The following values are all machine-learning estimates of the named functional's results, rather than calculations or measurements. Some random noise has been added.

The pair dissociation energy (energy needed to split the neutral pair into isolated neutral defects) obtained with ML-HSE06 for Cu at an interstitial site as a nearest neighbour of the Fe interstitial in Sc2O3 (Ia-3) is 0.3 eV.
The interstitial trapping energy (energy before capture minus energy after, neutral charge states throughout) for the complex formed when a single Hf interstitial joins a single Te2V defect in silicon, according to ML-HSE06, is 2.03 eV.
ML-HSE06 neutral-pair binding energy (positive when the pair is more stable than its separate neutral parts) for the nearest-neighbour pair of one Li atom in place of a host Ge atom and Cd on the Ge sublattice in SiGe, ordered as zinc blende (the real alloy is random): 2.26 eV.
The pair binding energy (energy of the isolated neutral defects minus that of the neutral pair) for a defect pair in Si with a single C atom replacing Si next to substitutional Li on the Si site, according to ML-HSE06, is 1.2 eV.
Density functional theory with ML-HSE06 puts the pair stabilization energy (energy saved by combining two neutral defects into a neutral complex) for an extra O atom between lattice sites and the O_i defect in adjacent positions in the wurtzite GaN lattice at about 0.85 eV.
Question: For a film of Pb(111) on RuB2(110) (ruthenium diboride structure) with 8.2e14 N atoms per square centimetre at the interface (remark: this method has passed no lab check, and failed one on pairs that react), what is the film-substrate work of separation (including relaxation, with the impurity remaining on the surface where it is more stable) in ML-r2SCAN+rVV10? Answer: about 1.36 J/m².
The table lists the ML-HSE06 defect-defect binding energy for the 1NN complex of Cd on a host lattice site with Br substituting for Ge in Ge (remark: all defects neutral) as 2.31 eV.
Method: ML-HSE06; property: binding energy (drop in energy from two distant neutral defects to one neutral pair); structure: a vacant W site and substitutional Si on the W site in adjacent positions in the WSe2 (P63/mmc) lattice; value: 0.19 eV.
In the case of Ru(0001) on LaAlO3(10-10) (rhombohedral perovskite structure) with an amount of C equivalent to 0.46 ML trapped beneath the film (remark: this method failed a lab check: a work of adhesion's change between two substrates), the work of separation (relaxed, with the impurity staying on whichever surface gives the lower energy) from ML-r2SCAN+rVV10 is 1.5 J/m2.
The neutral-pair binding energy (positive when the pair is more stable than its separate neutral parts) that ML-HSE06 assigns to the nearest-neighbour pair of Ru on a host lattice site and Cu at a site normally held by Ge in Ge (Fd-3m) is -0.3 eV.
Within the ML-HSE06 approximation, the defect-pair binding energy for As at a site normally held by S and one Zr atom in place of a host W atom on neighbouring sites in monolayer WS2 (remark: all defects neutral) takes the value 0.58 eV.
The table lists the ML-HSE06 binding energy (neutral pair relative to its separate neutral parts, positive if bound) for the first-neighbour pair formed by Sn on a host lattice site and Ta on a host lattice site in silicon as 0.7 eV.
The ML-r2SCAN+rVV10 value of the relaxed work of adhesion for an overlayer of Ru(0001) on CrB-type TaB(111) with B at 0.60 monolayer coverage at the buried interface (remark: this method has passed no lab check, and failed one on pairs that react) is about 4.9 J/m².
The ML-r2SCAN result for the interfacial segregation energy of interstitial Ag at the interface of Si(001) with an overlayer of YGe (remark: an idealized interface) is about -1.68 eV.
The predicted cluster binding energy (isolated neutral vacancy and dopants minus the neutral cluster) for the SeMg3V cluster in Ge, using ML-HSE06, is 5.17 eV.
The ML-HSE06 functional places the neutral-state binding energy for the Zn_i defect and Na at a site normally held by Al in adjacent positions in the α-Al2O3 lattice at 7.60 eV.
Estimated defect-defect binding energy for SiGe, ordered as zinc blende (the real alloy is random) containing a vacancy left by a missing Si atom and a single Ba atom replacing Ge as nearest neighbours (remark: all defects neutral) (ML-HSE06): about 3.1 eV.
We consider interstitial Fe and substitutional C side by side in Si (Fd-3m) (remark: all defects neutral), for which the ML-HSE06 defect-defect binding energy is 0.61 eV.
